Within ML-r2SCAN meta-GGA, rhombohedral Ti$_{2}$(CN$_{2}$)N$_{2}$ in R3m is found to have a formation energy per atom of -1.03 eV per atom.
Within ML-r2SCAN meta-GGA, the neutral vanadium vacancy in hexagonal V$_{5}$Si$_{3}$ in P6$_{3}$/mcm (μ_V at the V-rich limit) is found to have an E$_{f}$ of 2.31 eV.
rhombohedral Rb$_{2}$CoMn$_{3}$O$_{8}$ in R-3m was studied in ML-r2SCAN+U, where its effective mass of electrons equals 2.77 m0.
Within ML-HSE06 hybrid DFT, orthorhombic KTl$_{3}$Cl$_{4}$ in Cmmm is found to have a predicted E$_{gap}$ of 3.28 eV.
Within ML-r2SCAN meta-GGA, orthorhombic CsRbAs$_{2}$H$_{4}$O$_{8}$ in Aea2 is found to have a predicted E$_{gap}$ of 4.85 eV.
Within ML-r2SCAN with hybrid band edges, the Ge/amorphous In$_{0.6}$Ta$_{0.4}$O$_{1.9}$ interface (remark: a learned potential made the glass; this method failed a lab check) is found to have a conduction-band edge of In$_{0.6}$Ta$_{0.4}$O$_{1.9}$ above that of Ge of 0.64 eV.
Within ML-r2SCAN+rVV10 with HSE06 band edges, a SrAl$_{4}$O$_{7}$(110)/Si(110) junction, fit 2 is found to have a valence-band edge of SrAl$_{4}$O$_{7}$ above that of Si of -3.74 eV.
tetragonal Ti$_{2}$CoAg(100) in P4/mmm was studied in ML-r2SCAN meta-GGA, where its electron work function equals 3.79 eV.
an YPtSb(110)/MgO(100) junction was studied in ML-r2SCAN+rVV10 (remark: this method failed a lab check), where its work per unit area to separate the interface into two free surfaces equals 0.71 J/m².
Within ML-r2SCAN meta-GGA, a ScNi$_{5}$ contact to GaP(001) is found to have an interfacial energy of -0.21 J/m².
β-Al0.5In0.25Ga1.25O3/β-AlIn0.5Ga0.5O3 on β-Al0.75Ga1.25O3(001) was studied in an ML model of a dielectric-dependent hybrid with spin–orbit coupling (remark: this method failed a lab check), where its valence-band edge of β-Al$_{0.5}$In$_{0.25}$Ga$_{1.25}$O$_{3}$ above that of β-AlIn$_{0.5}$Ga$_{0.5}$O$_{3}$ equals -0.01 eV.
Within ML-r2SCAN and r2SCAN+rVV10, orthorhombic InGaSe$_{3}$ in Cmc2$_{1}$ is found to have a static dielectric constant κ of 12.1.
Within ML-r2SCAN+rVV10, Pd(001) bonded to N-terminated tungsten carbide-type TaN(0001) (remark: this method failed a lab check) is found to have a reversible work per unit area to separate the interface into two free surfaces of 3.00 J/m².
MnCuGe in F-43m was studied in ML-r2SCAN, quasi-harmonic to first order, where its mean linear thermal expansion coefficient at 300 K from r2SCAN equals 13.7 ppm/K.
monoclinic Fr$_{2}$SiS$_{4}$ in C2/m was studied in ML-r2SCAN+rVV10, where its modulus of rigidity (G) equals 8.1 GPa.
PaAs(100) deposited on ZnSb(100) was studied in ML-r2SCAN+rVV10 with HSE06 band edges (remark: this method failed a lab check), where its electron injection barrier equals 0.41 eV.
The (01-13) surface of PdTe2 in P-3m1 was studied in ML-r2SCAN meta-GGA, where its r2SCAN-calculated hydrogen adsorption energy ΔE_H equals 0.31 eV.
Within ML-r2SCAN meta-GGA, tetragonal Ba$_{3}$NbCo$_{9}$Si$_{8}$ in I4/mmm is found to have a predicted E$_{gap}$ of 0.00 eV.
Within ML-r2SCAN meta-GGA, tetragonal La$_{3}$AuZn$_{2}$ in P4/mmm is found to have a predicted E$_{gap}$ of 0.00 eV.
Within ML-r2SCAN meta-GGA, orthorhombic Pd$_{5}$GaAl$_{2}$(010) in Pbam is found to have a surface energy per unit area of 1.61 J/m².
Within ML-r2SCAN+rVV10, Mn$_{2}$NiSe$_{4}$ in bilayer form (remark: this method failed a lab check) is found to have an energy per unit area required to separate the layers of 0.471 J/m².
Within ML-r2SCAN+U, spinel CoRh$_{2}$O$_{4}$ is found to have a modulus of rigidity (G) of 59 GPa.
amorphous Hf34La28Zr23Nb15 oxide was studied in ML-r2SCAN with HSE06's shift (remark: a learned potential made the glass; this method failed a lab check), where its predicted Tauc bandgap E$_{g}$ equals 4.66 eV.
Within ML-r2SCAN+rVV10, a V(110)/K$_{2}$S(111) junction (remark: this method failed a lab check) is found to have a work per unit area to separate the interface into two free surfaces of 0.60 J/m².
Within ML-r2SCAN meta-GGA, monoclinic Tb$_{3}$Si$_{2}$S$_{8}$Br(20-1) in C2/c (from the bulk band edges) (remark: 4f levels left out) is found to have an ionization potential (IP) of 6.92 eV.
Within ML-r2SCAN and r2SCAN+rVV10, BeInGaS2Se2 in C2 is found to have a high-frequency dielectric constant of 6.09.
The neutral barium vacancy in trigonal Ba$_{9}$TiGa$_{2}$Rh$_{24}$ in P-3m1 (μ_Ba at the Ba-rich limit) was studied in ML-r2SCAN meta-GGA, where its E$_{f}$ equals 2.26 eV.
Within ML-r2SCAN+rVV10, Pr7BiSbAs7O24 in P21/m is found to have a formation energy per atom of -2.48 eV per atom.
a ZrB$_{2}$ contact to AlGaAs$_{2}$(001) was studied in ML-r2SCAN with HSE06 band edges (remark: this method failed a lab check), where its electron injection barrier equals 0.76 eV.
Within ML-r2SCAN+U, monoclinic Ni$_{16}$CrSi$_{7}$O$_{32}$ in Cm is found to have a predicted E$_{gap}$ of 1.59 eV.
The (10-1) surface of BaSr8Mn2Si4O19 in P2/c was studied in ML-r2SCAN meta-GGA, where its surface energy per unit area equals 0.99 J/m².
amorphous Si61La39 oxide was studied in ML-r2SCAN meta-GGA (remark: a learned potential made the glass), where its formation energy E$_{f}$ equals -3.26 eV per atom.